Surrogate-model predictions for materials that may not exist.

Crystal, Space group, Theory, Estimated energy gap [eV]
RbAg2PO4, "P2/c, no. 13", ML-r²SCAN, 1.64
Hf4Co7Si6, "P1, no. 1", ML-r²SCAN, 0.00